According to ML-r2SCAN, quasi-harmonic to first order, YGa3 in #5 has a direction-averaged linear expansion coefficient α_L(300 K) computed with the r2SCAN functional of 15.8 ×10⁻⁶ K⁻¹.
According to ML-DFT-r2SCAN, amorphous Si–Al–O–N (24.9 at.% Si, 14.6 at.% Al, 38.1 at.% O and 22.4 at.% N) (remark: a learned potential made the glass) has an estimated band gap including tail states of 3.59 eV.
At the ML-DFT-r2SCAN level, Ag6Ga3Zn2 in #166 shows a free-carrier plasma frequency of 7.33 eV.
According to ML-DFT-r2SCAN, nickel containing dissolved silicon at 600 kelvin has a grain boundary segregation free energy of -0.40 eV.
At the ML-r2SCAN+rVV10 level, amorphous Te–Hf–Al–O (22.3 at.% Te, 6.2 at.% Hf, 5.8 at.% Al and 65.7 at.% O) (remark: a learned potential made the glass) shows a formation energy E_f of -1.87 eV atom⁻¹.
At the ML-r2SCAN with HSE06's shift level, amorphous NiSi (atomic ratio Ni:Si = 92:8) (remark: a learned potential made the glass; this method failed a lab check) shows an estimated Tauc gap of 3.20 eV.
According to ML-HSE06 with spin–orbit coupling, the InP/Zn0.5625Cd0.1875Mg0.25S0.3125Se0.6875 interface, (001) orientation, at the in-plane lattice constant of Zn0.875Cd0.125Se (remark: this method failed a lab check) has a conduction band discontinuity ΔE_c (positive if higher in Zn0.5625Cd0.1875Mg0.25S0.3125Se0.6875) of 0.25 eV.
At the ML model of the study of a defect (r2SCAN, against HSE06's band edges) level, interstitial H in CaTiO3 in Pnma (remark: further charges may be stable) shows a formation energy of the defect with the Fermi level at mid-gap, under growth conditions that favour it of 0.11 eV.